Rough figures, taken from calculations and perturbed at random

crystal; symmetry; case; theory; migration barrier (in all three dimensions) [eV]
Sc2O3; Ia-3; C migration by the vacancy mechanism, bixbyite, on O's site, paired with a vacancy of O, charge 0; approximate DFT-HSE06; 2.24